Estimated by a model fitted to DFT

crystal & symmetry & system & theory & remark & result \\
\hline
hexagonal La2O3 & P-3m1 & Sc on La's site next to interstitial O & estimated hybrid DFT (HSE06) & shallow levels aren't counted & transition level ε(0/2+) measured down from the CBM 4.4 eV \\
Sc2O3 & Ia-3 & Te migration by the vacancy mechanism, bixbyite, on O's site, paired with a vacancy of O, charge +2 & ML-DFT (r2SCAN) & - & migration barrier 2.36 eV \\
hexagonal zinc oxide ZnO & P6_3mc, No. 186 & interstitial Ga diffusion, wurtzite, +1 charge state & ML-predicted DFT (r2SCAN) & - & migration barrier 0.82 eV \\
quartz (SiO2) & P3_221, No. 154 & Zn-F pair (Zn_Si–F_i) & ML-estimated hybrid DFT (HSE06) & - & binding energy for E_F = E_v + E_g/2 (energy cost of separating the pair) -1.02 eV \\